# Predictions of a model fitted to DFT for possibly hypothetical materials (not first-principles results)

When the (10-10) facet of HgMo<sub>6</sub>S<sub>8</sub> (space group R-3, rhombohedral) is calculated with ML-DFT (r2SCAN), the direction-averaged surface stress (tensile positive) is -0.1 N/m. When the (110) facet of SnGe<sub>19</sub>Si<sub>12</sub> (space group I-43m, cubic) is calculated with ML-DFT (r2SCAN), the direction-averaged surface stress (tensile positive) is 0.6 N/m.